Estimates, from a fitted model

Columns: ML-estimated volume per atom [Å^3]; ML-estimated formation enthalpy per atom [eV/atom]
LiTh$_{3}$ is 29 -0.06
Ba$_{3}$Pu$_{5}$ is 40 -0.07
Pu$_{2}$Fe$_{4}$Cl$_{2}$O$_{11}$ is 14.4 -2.06
RbNpAgS3 is 26 -1.40
PuBr$_{4}$O$_{12}$ is 15.5 -0.54
Nd$_{2}$UO$_{6}$ is 14.5 -3.69
Th2Pb2SeI10 is 42 -1.13
U$_{2}$CoH$_{5}$ is 10.2 -0.38